Estimated by a model fitted to DFT

tetragonal MoSi₂(101)/cubic PbS(111)
functional: ML-estimated r²SCAN+rVV10
remark: this method failed a lab check: work of separation
work of separation: 0.7 J/m²

interface between Os(0001) and Ti-terminated 211 MAX-structured Ti₂SC(0001)
functional: ML-estimated r²SCAN+rVV10
remark: this method has passed no lab check, and failed one on pairs that react
work of separation: 5.7 J/m²